Machine-learning estimates for known or invented materials (not first-principles results):

Pb(111)/LiTaO$_3$(10$\bar{1}$0) (lithium niobate type) by ML-r2SCAN+rVV10 (remark: this method failed a lab check) => ideal work of separation (W$_{sep}$) 0.3 J/m2
Al(001)/Li$_2$O(110) (antifluorite type) by ML-r2SCAN+rVV10 (remark: this method failed a lab check) => ideal work of separation (W$_{sep}$) 1.1 J/m2